Surrogate-model predictions

With ML-estimated HSE06, we obtain for Ge(i) with charge +2 in SrTiO3 (I4/mcm) (tetragonal) a hopping barrier for long-range diffusion of 1.06 eV.

Calculations on diffusing F interstitials, q = +1 in GaP (F-43m) (zinc-blende) with estimated r2SCAN yield a migration barrier of 1.52 eV.

With surrogate r2SCAN, we obtain for mobile interstitial P, q = +3 in BeO (wurtzite) a migration barrier of 2.22 eV.

Calculations on Na_Ga + V_Ga complex in the -1 charge state in zinc-blende GaSb with surrogate HSE06 yield a diffusion barrier of 1.88 eV.

With ML-estimated HSE06, we obtain for Cu(i)^+2 in Hf0.5Zr0.5O2 in hafnia's polar orthorhombic form, with Hf and Zr in alternate (001) planes an activation energy for migration of 1.62 eV.

With estimated r2SCAN, we obtain for migration of interstitial Re in ZrO2 (P42/nmc) (tetragonal, charge +3) a diffusion barrier of 2.37 eV.

Calculations on vanadium hopping between interstitial positions in zinc-blende GaAs (F-43m) (q = +1) with surrogate r²SCAN yield a migration barrier of 0.9 eV.

With ML-predicted HSE06, we obtain for interstitial nitrogen diffusion in GeO2 (P42/mnm) (rutile, charge -3) a rate-limiting migration barrier of 1.7 eV.

Calculations on vacancy-assisted P on Ge sites (with V_Ge) in charge state -1 in germanium with ML-estimated r2SCAN yield a migration barrier of 1.54 eV.

Calculations on diffusing Y interstitials in the +1 charge state in 3C-SiC with ML-predicted r2SCAN yield an energy barrier for diffusion (excluding formation) of 2.03 eV.

Calculations on the Ba_Al–V_Al complex with charge -4 in Al2O3 (C2/m) (θ-phase) with surrogate r2SCAN yield a kinetic barrier to long-range diffusion of 2.85 eV.

Calculations on diffusing C interstitials carrying total charge 0 in Sc2O3 (Ia-3) (bixbyite) with ML-r2SCAN yield an energy barrier for diffusion (excluding formation) of 2.15 eV.

Calculations on Br migration by the vacancy mechanism in SnO (P4/nmm) (tetragonal, on O's site, paired with a vacancy of O, charge +1) with ML-r2SCAN yield a kinetic barrier to long-range diffusion of 1.99 eV.

With surrogate r2SCAN, we obtain for B substituting Ni and migrating via a Ni vacancy in Ni (fcc) a rate-limiting migration barrier of 1.12 eV.

Calculations on interstitial P with charge +5 in cuprite Cu2O with ML-estimated HSE06 yield a long-range migration barrier of 1.61 eV.

With ML-estimated r2SCAN, we obtain for Mn_int(+3) in MgO (rock-salt) a migration energy of 0.9 eV.

With estimated r2SCAN, we obtain for the +2 state of the Cr interstitial in CaF2 (fluorite-type) a migration barrier of 1.98 eV.

Calculations on Be interstitial, q = +2 in rhombohedral LaAlO3 with ML-predicted r2SCAN yield a migration barrier of 1.34 eV.

Calculations on the Br_Ni-V_Ni pair in orthorhombic NiSi with ML-estimated r2SCAN yield a long-range migration barrier of 2.22 eV.

With estimated r2SCAN, we obtain for interstitial Fe diffusion in ZnSe (F-43m) (zinc-blende, charge +1) an activation energy for migration of 0.38 eV.

With ML-estimated HSE06, we obtain for the -2 state of interstitially diffusing O in SiGe (ordered zinc-blende) a long-range migration barrier of 1.82 eV.

Calculations on Cd on interstitial sites carrying total charge +2 in zinc-blende BAs with ML-estimated HSE06 yield a migration energy of 1.48 eV.

Calculations on K migration by the vacancy mechanism in AlN (P63mc) (wurtzite, on Al's site, paired with a vacancy of Al, charge -5) with surrogate HSE06 yield a migration barrier of 2.75 eV.

With ML-estimated r2SCAN, we obtain for Ta_i(+1) in La2O3 (P-3m1) (hexagonal) a migration barrier of 1.44 eV.